Properties predicted by machine learning (not first-principles results)

crystal & theory & remark & result \\
\hline
ZnSe0.5Te0.5/Al0.5Ga0.5As0.4375Sb0.5625 on GaAs(001) & ML-HSE06+SOC & this method failed a lab check & CBO (Al$_{0.5}$Ga$_{0.5}$As$_{0.4375}$Sb$_{0.5625}$ − ZnSe$_{0.5}$Te$_{0.5}$) -0.10 eV \\
GaAs0.25P0.75/In0.625Ga0.375P on GaAs(001) & ML-HSE06+SOC & this method failed a lab check & CBO (In$_{0.625}$Ga$_{0.375}$P − GaAs$_{0.25}$P$_{0.75}$) -0.11 eV \\
In0.3125Ga0.6875P0.1875Sb0.8125/Zn0.625Cd0.375Se on GaSb(001) & ML-HSE06+SOC & this method failed a lab check & CBO (Zn$_{0.625}$Cd$_{0.375}$Se − In$_{0.3125}$Ga$_{0.6875}$P$_{0.1875}$Sb$_{0.8125}$) -0.14 eV \\
AlAs0.5P0.5/InAs on GaAs(110) & ML-HSE06+SOC & this method failed a lab check & CBO (InAs − AlAs$_{0.5}$P$_{0.5}$) -0.56 eV \\
ZnO/Al0.3125Ga0.6875N on In0.3125Ga0.6875N(0001) & ML-HSE06+SOC & this method failed a lab check & CBO (Al$_{0.3125}$Ga$_{0.6875}$N − ZnO) 0.58 eV \\
Zn$_{0.75}$Cd$_{0.25}$Se$_{0.25}$Te$_{0.75}$/Al$_x$Ga$_{1-x}$Sb (x = 0.5) heterojunction, (001) orientation, at the in-plane lattice constant of InAs & ML-HSE06+SOC & this method failed a lab check & CBO (Al$_{0.5}$Ga$_{0.5}$Sb − Zn$_{0.75}$Cd$_{0.25}$Se$_{0.25}$Te$_{0.75}$) 0.30 eV \\
In0.375Ga0.625As0.4375Sb0.5625/AlSb on In0.125Al0.875Sb(001) & ML-HSE06+SOC & this method failed a lab check & CBO (AlSb − In$_{0.375}$Ga$_{0.625}$As$_{0.4375}$Sb$_{0.5625}$) 1.07 eV \\
GaAs0.5Sb0.5/Al0.3125Ga0.6875As0.75Sb0.25 on AlAs0.75Sb0.25(001) & ML-HSE06+SOC & this method failed a lab check & CBO (Al$_{0.3125}$Ga$_{0.6875}$As$_{0.75}$Sb$_{0.25}$ − GaAs$_{0.5}$Sb$_{0.5}$) 0.09 eV \\
In$_x$Ga$_{1-x}$As (x = 0.0625)/In$_x$Ga$_{1-x}$P (x = 0.375) heterojunction, (001) orientation, at the in-plane lattice constant of In$_{0.3125}$Ga$_{0.6875}$As & ML-HSE06+SOC & this method failed a lab check & CBO (In$_{0.375}$Ga$_{0.625}$P − In$_{0.0625}$Ga$_{0.9375}$As) 0.35 eV \\
Al0.4375Ga0.5625N/In0.25Al0.75N on GaN(0001) & ML-HSE06+SOC & this method failed a lab check & CBO (In$_{0.25}$Al$_{0.75}$N − Al$_{0.4375}$Ga$_{0.5625}$N) -0.45 eV \\
In$_x$Ga$_{1-x}$As (x = 0.8125)/GaAs$_{1-x}$Sb$_x$ (x = 0.6875) heterojunction, (001) orientation, at the in-plane lattice constant of GaSb & ML-HSE06+SOC & this method failed a lab check & CBO (GaAs$_{0.3125}$Sb$_{0.6875}$ − In$_{0.8125}$Ga$_{0.1875}$As) 0.52 eV \\
Si$_{1-x}$Ge$_x$ (x = 0.25)/Si$_{1-x}$Sn$_x$ (x = 0.03125) heterojunction, (001) orientation, at the in-plane lattice constant of Ge$_{0.9}$Sn$_{0.1}$ & ML-HSE06+SOC & this method failed a lab check & CBO (Si$_{0.96875}$Sn$_{0.03125}$ − Si$_{0.75}$Ge$_{0.25}$) -0.12 eV \\
InAs$_{1-x}$P$_x$ (x = 0.5625)/In$_{0.4375}$Ga$_{0.5625}$As$_{0.75}$Sb$_{0.25}$ heterojunction, (001) orientation, at the in-plane lattice constant of InP & ML-HSE06+SOC & this method failed a lab check & CBO (In$_{0.4375}$Ga$_{0.5625}$As$_{0.75}$Sb$_{0.25}$ − InAs$_{0.4375}$P$_{0.5625}$) 0.00 eV \\
In0.375Ga0.625As0.875Sb0.125/In0.875Al0.125As0.375P0.625 on InP(110) & ML-HSE06+SOC & this method failed a lab check & CBO (In$_{0.875}$Al$_{0.125}$As$_{0.375}$P$_{0.625}$ − In$_{0.375}$Ga$_{0.625}$As$_{0.875}$Sb$_{0.125}$) 0.27 eV \\
In$_x$Ga$_{1-x}$Sb (x = 0.5)/AlSb heterojunction, (001) orientation, at the in-plane lattice constant of GaSb & ML-HSE06+SOC & this method failed a lab check & CBO (AlSb − In$_{0.5}$Ga$_{0.5}$Sb) 0.55 eV \\
Al$_{0.25}$Ga$_{0.75}$As$_{0.6875}$P$_{0.3125}$/Al$_x$Ga$_{1-x}$As (x = 0.625) heterojunction, (001) orientation, at the in-plane lattice constant of GaAs & ML-HSE06+SOC & this method failed a lab check & CBO (Al$_{0.625}$Ga$_{0.375}$As − Al$_{0.25}$Ga$_{0.75}$As$_{0.6875}$P$_{0.3125}$) -0.01 eV \\